Estimates, from a fitted model

compound | ML-estimated band gap [electron volts]
MgHg(SeCAs)4 = 1.96
BaLi2SnO4 = 4.31
Ir0.75Pd0.25S2 = 0.76
Cd12Si17(B4O29)2 = 5.35
Gd0.03La0.97Br3 = 5.30
ZnInGaTe4 = 1.55
AgZnP [F-43m, no. 216] = 0.87
CsK2DyBr6 = 5.11
Ca5.94Zn0.06CoC2N7 = 2.06
Sr3Bi(AsO4)3 = 3.55
AuS0.9Se0.1I = 1.54
Li0.8Cs0.2Sr2ReO6 = 2.49
K4Al4P19 = 1.82
Si0.9V0.1O2 = 3.72
V2Pb4S3Se3O21 = 3.22
Na0.5Li0.5AsSe2 = 1.53
GeSeS [P-1, no. 2] = 2.47
Rb2Si6SnO15 = 6.36
Li0.8H0.2MgN = 3.28
LaV2FeO8 = 1.89
Sr0.3Ba2.7Si4 = 0.56
Ge0.05OSn0.95 = 1.53
In0.84Te0.2S0.8 = 1.09
Ba3Bi2TeS9 = 1.58
ZnW0.5Mo0.5O4 = 3.44
CaV2Fe2O9 = 1.68
Nd4EuCoO9 = 2.37
Fe2S3 = 0.82
Sb4S3 = 0.95
Rb3Lu4Gd3Se6S6 = 2.50
Ta0.05Bi0.95O2 [C2/c, no. 15] = 2.20
Ca2VIO4 = 2.43